Crystal; Symmetry; Method; Result
Ca2Te3O8; P-1; ML-r2SCAN+U; effective mass (holes) 4.9 m_0
RuPaTi2O8; C2/m; ML-r2SCAN+U; effective mass (holes) 4.3 m_0
Li₄Tl₈IrRh₃Br₂₄; P1̄; ML-r2SCAN+rVV10; effective mass (holes) 3.6 m_0
Tl₂MgI₄ (thallium magnesium iodide); P2₁; ML-r2SCAN+rVV10; effective mass (holes) 1.42 m_0
Ba₂SrAlB₂I₃O₁₈; P1̄; ML-r2SCAN; effective mass (holes) 11.4 m_0
Li3VCrO5; Cc; ML-r2SCAN+U; effective mass (holes) 8.5 m_0
Pr₇GaNb₈O₃₂ (praseodymium gallium niobium oxide); C2; ML-r2SCAN; effective mass (holes) 4.7 m_0
Na₂TaCu₂PbO₆; P1̄; ML-r2SCAN+rVV10; effective mass (holes) 3.14 m_0
C₁₂H₈N₂O₇S; Cc; ML-r2SCAN+rVV10; effective mass (holes) 9.9 m_0
Ti₅Mn₆F₃₂ (titanium manganese fluoride); C2/m; ML-r2SCAN+U; effective mass (holes) 23.3 m_0
Cs2Co3F8; C2/m; ML-r2SCAN+U; effective mass (holes) 19.3 m_0
Rb₂PdSe₂ (rubidium palladium selenide); P1̄; ML-r2SCAN+rVV10; effective mass (holes) 1.96 m_0
PbBiO₂At; I4mm; ML-r2SCAN; effective mass (holes) 0.72 m_0
CuSrFe₄O₈ (copper strontium iron oxide); C2/m; ML-r2SCAN+U; effective mass (holes) 2.99 m_0
C₃H₈BrNPd; C2/c; ML-r2SCAN+rVV10; effective mass (holes) 8.4 m_0
Th3U3I14Br2; P-1; ML-r2SCAN+rVV10; effective mass (holes) 8.0 m_0
Ni3TiO5; R-3m; ML-r2SCAN+U; effective mass (holes) 2.20 m_0
Cs₂RuCCl₁₀; P3̄m1; ML-r2SCAN+rVV10; effective mass (holes) 8.9 m_0
Sr₃Sc₂O₅Cl₂; I4/mmm; ML-r2SCAN+rVV10; effective mass (holes) 1.70 m_0
KBaNbSe₄ (potassium barium niobium selenide); P2₁/m; ML-r2SCAN+rVV10; effective mass (holes) 1.05 m_0
BaSn₂O₅ (barium tin oxide); Cmmm; ML-r2SCAN; effective mass (holes) 2.33 m_0
C10H8AgClAl2; P21/c; ML-r2SCAN+rVV10; effective mass (holes) 3.9 m_0
Si2H6P2S6; Pbcm; ML-r2SCAN+rVV10; effective mass (holes) 2.36 m_0
Rb₂IF; R3̄m; ML-r2SCAN+rVV10; effective mass (holes) 3.3 m_0
Cs₂SbF₅; Cmcm; ML-r2SCAN; effective mass (holes) 11.8 m_0
Cs₃KAs₂O₅; Cm; ML-r2SCAN+rVV10; effective mass (holes) 3.4 m_0
VAlF5; Immm; ML-r2SCAN; effective mass (holes) 24.3 m_0
InAl₂As₃ (indium aluminum arsenide); I4̄2d; ML-r2SCAN+rVV10; effective mass (holes) 0.53 m_0
Hf3WN6; Ia-3; ML-r2SCAN, averaged at 300 K, over all directions; average effective mass of holes 0.84 m_0
ScYCrO₆ (scandium yttrium chromium oxide); P3̄1c; ML-r2SCAN; effective mass (holes) 2.87 m_0
K₃LiGe₂Te₆; C2/m; ML-r2SCAN; effective mass (holes) 0.96 m_0
GaSF; Pmn2₁; ML-r2SCAN+rVV10; effective mass (holes) 1.32 m_0